Properties predicted by machine learning:

ML-r²SCAN run on cubic Al12GaY4 (space group Im-3m, #229) finished: reflectance at the dip = 62.7 %
ML-r²SCAN run on hexagonal Fe6Ga4Mn2N2Si (space group P6_3mc, #186) finished: reflectance at the dip = 44.8 %
ML-r²SCAN run on orthorhombic Ni6YZr5 (space group Cmmm, #65) finished: reflectance at the dip = 40.8 %
ML-r²SCAN run on hexagonal GaMoNTi (space group P-6m2, #187) finished: reflectance at the dip = 48.5 %
ML-r²SCAN run on trigonal AuMo6N8PoTe2 (space group P-3m1, #164) finished: reflectance at the dip = 40.9 %
ML-r²SCAN run on cubic Mn4TiW3 (space group Im-3m, #229) finished: reflectance at the dip = 57.4 %
ML-r²SCAN run on ScZr2P3 (space group Pnma) finished: reflectance at the dip = 31.4 %
ML-r²SCAN run on monoclinic In2Sr2Zn (space group C2/m, #12) finished: reflectance at the dip = 45.0 %
ML-r2SCAN+U run on orthorhombic Cu2GdO19Sr11 (space group Imm2, #44) finished: reflectance at the dip = 8.4 %
ML-r2SCAN+rVV10 run on Ca2RuSi2 (space group Immm) finished: reflectance at the dip = 39.6 %
ML-r²SCAN run on cubic Co2H2MoU (space group Fm-3m, #225) finished: reflectance at the dip = 55.6 %
ML-r²SCAN run on ScPdIn (space group Pnma) finished: reflectance at the dip = 45.0 %